Surrogate-model predictions

Within ML-predicted HSE06, the Sr_Hf substitutional defect next to one Be atom in an interstitial position in monoclinic HfO2 (remark: shallow levels aren't counted) is found to have a (0/-2) level measured from the valence band maximum of 4.82 eV.
Within ML-HSE06, Ag on C's site next to As on C's site in diamond is found to have a binding energy, neutral complex from neutral partners of 6.01 eV.
Mg on Ga's site next to a vacancy of Ga in wurtzite GaN was studied in estimated HSE06 (remark: shallow levels aren't counted), where its location of ε(-1/-2) above the valence band edge equals 1.76 eV.
Within ML-estimated HSE06, the nearest-neighbour pair of the F-on-O substitution and N substituting for O in wurtzite ZnO is found to have a pair binding energy for a Fermi level at the valence band's top of -1.25 eV.
Within estimated HSE06, In at a Ga site next to a K interstitial in β-Ga2O3 (C2/m) is found to have a neutral complex dissociation energy of 0.06 eV.
B on Zr's site next to C on O's site in monoclinic ZrO2 (P21/c) was studied in ML-predicted HSE06, where its Fermi-level-dependent binding energy at the conduction band's bottom equals 0.35 eV.
The P-on-C substitution next to the Li interstitial in 4H-SiC was studied in ML-HSE06 (remark: shallow levels aren't counted), where its thermodynamic charge transition level (+2/0) from the valence band equals 2.51 eV.
B in place of one Sr atom paired with Te replacing an O atom in tetragonal SrTiO3 (I4/mcm) was studied in estimated HSE06 (remark: shallow levels aren't counted), where its E(+3/+1) − E_VBM equals 1.53 eV.
Within estimated r2SCAN, interstitial W diffusion in Y3Al5O12 (Ia-3d) (garnet, charge 0) is found to have a migration barrier of 1.28 eV.
Interstitial Pd diffusion in La2O3 (P-3m1) (hexagonal, charge +1) was studied in estimated r2SCAN, where its activation energy for migration equals 0.82 eV.
Within ML-estimated HSE06, a nearest-neighbor pair of a K atom at an interstitial site and a vacancy on the Si site in β-Si3N4 is found to have a binding energy (positive if they attract) (v_Si(-2) + K_i(+1) → v_Si–K_i(-1)) of 3.28 eV.
Interstitial iron beside a Pd_Si substitution in silicon was studied in ML-predicted HSE06 (remark: shallow levels aren't counted), where its +1/0 thermodynamic level (from VBM) equals 0.46 eV.
Within ML-estimated HSE06, the Re_Sn-V_O complex in rutile SnO2 is found to have a binding energy for all-neutral constituents of 0.4 eV.
Diffusing Br interstitials, q = -1 in SnO (P4/nmm) (tetragonal) was studied in ML-estimated HSE06, where its hopping barrier for long-range diffusion equals 0.25 eV.
Within ML-HSE06, the nearest-neighbour configuration of interstitial Cu and the S_O substitutional defect in bixbyite In2O3 (remark: shallow levels aren't counted) is found to have a +4/+3 level relative to the VBM of 0.79 eV.
A defect pair of a vanadium interstitial defect and the Ca vacancy in cubic calcium difluoride was studied in ML-estimated HSE06, where its binding energy E_b ((V_{Ca}-vanadium_{i})⁰ from V_{Ca}²⁻ + vanadium_{i}²⁺, positive = bound) equals 3.13 eV.